bilayer FeBi2S4 was studied in ML-r²SCAN+rVV10 (remark: this method failed a lab check), where its work of separation equals 0.327 J/m².

Within ML-r²SCAN+rVV10 with HSE06 band edges, Mo(110) on TiO2-ended SrTiO3(001) (cubic perovskite structure) is found to have an electron barrier of 0.12 eV.